Machine-learning estimates, not calculations

film of cubic lanthanum tristannide (110) on tetragonal pentamolybdenum trisilicide (110) | estimated r2SCAN+rVV10 | work of separation (WoS): 2.6 J m⁻²
film of orthorhombic beryllium aluminate (100) on orthorhombic zinc monoarsenide (001) | estimated r2SCAN+rVV10 | work of separation (WoS): 1.3 J m⁻²
film of orthorhombic Y₄C₅(110) on orthorhombic hafnium monosilicide (001) | estimated r2SCAN+rVV10 | work of separation (WoS): 2.6 J m⁻²
P6/mmm SrPd5(10-10) on I-42m V3S(101) | estimated r2SCAN+rVV10 | work of separation (WoS): 3.8 J m⁻²
film of orthorhombic Cu₂HgSiSe₄(110) on tetragonal yttrium orthovanadate (110) | estimated r2SCAN+rVV10 | work of separation (WoS): 0.5 J m⁻²
tungsten(110)/strontium molybdate (001) (scheelite structure) stack | estimated r2SCAN+rVV10 (remark: this method failed a lab check: a work of adhesion's change between two substrates) | interfacial cleavage energy: 1.6 J m⁻²
Pm-3m ScPt3(100) on Pnma ThSe2(100) | estimated r2SCAN+rVV10 (remark: this method failed a lab check: work of separation) | work of separation (WoS): 1.7 J m⁻²
I4/m Ti4O5(101) on R-3m NaHF2(01-12) | estimated r2SCAN+rVV10 (remark: this method failed a lab check: work of separation) | work of separation (WoS): 1.1 J m⁻²
Pm-3m HoHg(111) on Pm-3m ErMg(111) | estimated r2SCAN+rVV10 | work of separation (WoS): 2.8 J m⁻²
film of monoclinic Ni₃Sn₄(001) on orthorhombic lanthanum indate (110) | estimated r2SCAN+rVV10 (remark: this method failed a lab check: work of separation) | work of separation (WoS): 1.1 J m⁻²
film of trigonal Co₂AlSi₂(0001) on cubic erbium arsenide (100) | estimated r2SCAN+rVV10 | work of separation (WoS): 1.5 J m⁻²
film of hexagonal tantalum disilicide (0001) on monoclinic scandium disilicate (010) | estimated r2SCAN+rVV10 (remark: this method failed a lab check: work of separation) | work of separation (WoS): 1.7 J m⁻²
Cmcm ZrGe2(021) on Fm-3m Co2MnSi(110) | estimated r2SCAN+rVV10 | work of separation (WoS): 2.8 J m⁻²
I4/mcm Mo5Ge3(100) on P4/mmm TiAl(101) | estimated r2SCAN+rVV10 | work of separation (WoS): 2.8 J m⁻²
hafnium(0001)/calcium titanate (100) (orthorhombic perovskite structure) stack | estimated r2SCAN+rVV10 (remark: this method failed a lab check: a work of adhesion's change between two substrates) | interfacial cleavage energy: 2.6 J m⁻²
film of orthorhombic zirconium monogermanide (001) on tetragonal niobium arsenide (001) | estimated r2SCAN+rVV10 | work of separation (WoS): 3.5 J m⁻²
P63/mmc AgCoO2(10-10) on Fm-3m MgO(100) | estimated r2SCAN+rVV10 | work of separation (WoS): 0.9 J m⁻²
film of cubic calcium(111) on tetragonal yttrium tetraboride (100) | estimated r2SCAN+rVV10 | work of separation (WoS): 2.3 J m⁻²
Al3Sc(111) on Al2O3(11−20) (corundum structure) | estimated r2SCAN+rVV10 (remark: this method failed a lab check: a work of adhesion's change between two substrates) | interfacial cleavage energy: 1.3 J m⁻²
iron(110)/zirconia(210) (polar orthorhombic hafnia structure) stack | estimated r2SCAN+rVV10 (remark: this method failed a lab check: a work of adhesion's change between two substrates) | interfacial cleavage energy: 1.4 J m⁻²
film of tetragonal OsAl₂(001) on tetragonal thulium oxyiodide (001) | estimated r2SCAN+rVV10 | work of separation (WoS): 0.5 J m⁻²
antimony(0001)/osmium dioxide (101) (rutile structure) stack | estimated r2SCAN+rVV10 (remark: this method has passed no lab check, and failed one on pairs that react) | interfacial cleavage energy: 0.9 J m⁻²
R-3c Zr3O(10-11) on P21/c Pd7Se2(001) | estimated r2SCAN+rVV10 | work of separation (WoS): 4.3 J m⁻²
film of trigonal selenium(101̄0) on orthorhombic barium bromide (101) | estimated r2SCAN+rVV10 | work of separation (WoS): 0.2 J m⁻²